Estimates, from a fitted model

For each compound: ML-estimated enthalpy of formation ΔH_f [eV/atom]; ML-estimated thermal conductivity [W/(m K)]; ML-estimated bulk modulus B [GPa]; ML-estimated average atomic volume [Å³]
B4 In3 Na3 O12: -2.3, 3.33, 79, 11.61
Er1 I1 Se1: -1.9, 2.03, 24.1, 33.7
Ca1 Cl2 F4 Sr2: -3.8, 1.73, 61, 17.39
Rb2ReBr6: -1.2, 0.65, 14.8, 32.5
CaCeO3: -3.6, 4.51, 120, 14.64
Nb7Pt4: -0.46, 10.0, 256, 16.78
Si1 Zn1: 0.01, 18.4, 78, 17.01
La1 Li1 O2: -3.1, 2.91, 101, 13.39